Machine-learning estimates, not calculations

bixbyite In2O3 in Ia-3, C atom occupying an O site next to Nb in place of one In atom | ML-predicted HSE06 (remark: shallow levels aren't counted) | +2/0 thermodynamic level (from VBM) 2.36 eV
hexagonal GeO2, nearest-neighbor pair of a Sr_Ge substitution and substitutional Si on the O sublattice | surrogate HSE06 (remark: shallow levels aren't counted) | thermodynamic +1/0 level above the valence band 3.27 eV
monoclinic HfO2 in P21/c, Ti occupying one Hf site adjacent to the W-on-Hf substitution | ML-HSE06 (remark: shallow levels aren't counted) | energy of the 0/-1 transition above the valence band top 3.81 eV
4H-SiC in P63mc, substitutional In on the C sublattice next to interstitial O | estimated HSE06 (remark: shallow levels aren't counted) | E(+1/0) − E_VBM 1.37 eV
wurtzite AlN, As on N's site next to Ta on Al's site | estimated HSE06 (remark: shallow levels aren't counted) | ε(+2/+1) above the valence band maximum 3.43 eV
wurtzite GaN, Ba on Ga's site next to Ge on Ga's site | ML-HSE06 (remark: shallow levels aren't counted) | (+2/+1) level measured from the valence band maximum 0.21 eV
h-BN in P63/mmc, F on N's site next to Se on N's site | ML-HSE06 (remark: shallow levels aren't counted) | +2/+1 level relative to the VBM 1.71 eV
rutile TiO2 in P42/mnm, nearest-neighbour pair of Fe at a site normally held by Ti and the C interstitial | ML-predicted HSE06 (remark: shallow levels aren't counted) | +3/+1 level relative to the VBM 2.24 eV
2H-WSe2, As_Se-F_i complex | surrogate HSE06 (remark: shallow levels aren't counted) | thermodynamic charge transition level (-1/-2) from the valence band 0.64 eV
rhombohedral LaAlO3, Se occupying one O site paired with an interstitial F atom at nearest-neighbour distance | ML-HSE06 (remark: shallow levels aren't counted) | (+5/+3) level measured from the valence band maximum 0.39 eV
bixbyite Y2O3, Ge_Y-Lu_Y complex | ML-HSE06 (remark: shallow levels aren't counted) | transition level above valence band (+1/-1) 3.68 eV
InGaZnO4 in P2/m, Zr-on-Ga substitution as a nearest neighbour of the In vacancy, an ordered alloy | ML-HSE06 (remark: shallow levels aren't counted) | position of the +1/-1 level above the VBM 1.03 eV
hexagonal La2O3 in P-3m1, C_La-N_O pair | ML-predicted HSE06 (remark: shallow levels aren't counted) | thermodynamic charge transition level (-2/-4) from the valence band 4.33 eV
MgO in Fm-3m, Ni interstitial and the Sn_Mg substitutional defect side by side | surrogate HSE06 (remark: shallow levels aren't counted) | (0/-1) level measured from the valence band maximum 6.22 eV
ZrSiO4 in I41/amd, Mn at a site normally held by Zr immediately neighbouring Ba substituting for Zr | ML-predicted HSE06 (remark: shallow levels aren't counted) | position of the -1/-2 level above the VBM 1.85 eV
alpha-Al2O3, Ge on Al's site next to interstitial Cu | ML-HSE06 (remark: shallow levels aren't counted) | transition level for +3/+2 relative to the VBM 2.16 eV
β-Si3N4, single C atom replacing N and Zr substituting for Si on neighbouring sites | surrogate HSE06 (remark: shallow levels aren't counted) | transition level above valence band (0/-1) 1.87 eV
wurtzite BeO, As replacing an O atom next to substitutional C on the O sublattice | estimated HSE06 (remark: shallow levels aren't counted) | thermodynamic -1/-3 level above the valence band 5.8 eV
α-quartz SiO2, one Sn atom in place of a host Si atom and Sn occupying one Si site on neighbouring sites | estimated HSE06 (remark: shallow levels aren't counted) | (-1/-2) level measured from the valence band maximum 6.69 eV
β-Ga2O3, complex of chlorine replacing an oxygen atom and silicon substituting for oxygen | ML-predicted HSE06 (remark: shallow levels aren't counted) | +3/+1 level relative to the VBM 2.16 eV
tetragonal SrTiO3, Be occupying one Sr site and Al on the Ti sublattice side by side | ML-HSE06 (remark: shallow levels aren't counted) | location of ε(0/-1) above the valence band edge 0.56 eV
monoclinic ZrO2, Mn_Zr-Zr_i complex | ML-estimated HSE06 (remark: shallow levels aren't counted) | energy of the +5/+4 transition above the valence band top 0.23 eV
HfZrO4 in Pc, B occupying one Zr site in the first coordination shell of substitutional Be on the Zr site, an ordered alloy | surrogate HSE06 (remark: shallow levels aren't counted) | transition level above valence band (+2/+1) 0.7 eV
cubic Sc2O3 in Ia-3, Ta on Sc's site next to interstitial Na | ML-HSE06 (remark: shallow levels aren't counted) | +2/+1 level, VBM-referenced 4.41 eV
cubic GaAs, defect pair of a substitutional B impurity at the Ga site and interstitial vanadium | ML-HSE (remark: shallow levels aren't counted) | (2+/1+) charge transition level above the VBM 0.44 eV
diamond, substitutional Si on the C site next to an interstitial Be atom | ML-estimated HSE06 (remark: shallow levels aren't counted) | +1/0 thermodynamic level (from VBM) 3.26 eV
zinc-blende InP in F-43m, Si_In substitutional defect adjacent to an extra C atom between lattice sites | ML-predicted HSE06 (remark: shallow levels aren't counted) | (+3/+1) level measured from the valence band maximum 0.14 eV
rutile SnO2, nearest-neighbor pair of a H interstitial and substitutional Na on the Sn sublattice | estimated HSE06 (remark: shallow levels aren't counted) | location of ε(+1/0) above the valence band edge 0.4 eV
silicon, Lu_Si-C_i pair | estimated HSE06 (remark: shallow levels aren't counted) | energy of the +2/+1 transition above the valence band top 0.02 eV
In0.5Ga0.5As, with In and Ga in alternate (001) planes (the real alloy is mostly random), complex of arsenic substituting for gallium and yttrium replacing a gallium atom | surrogate HSE06 (remark: shallow levels aren't counted) | transition level above valence band (+1/0) 0.55 eV
wurtzite ZnO, Fe on Zn's site next to interstitial Cu | estimated HSE06 (remark: shallow levels aren't counted) | transition level above valence band (+2/+1) 1.16 eV
orthorhombic Si2N2O, Na at a site normally held by Si as a nearest neighbour of the S-on-O substitution | ML-estimated HSE06 (remark: shallow levels aren't counted) | ε(+1/0) above the valence band maximum 1.75 eV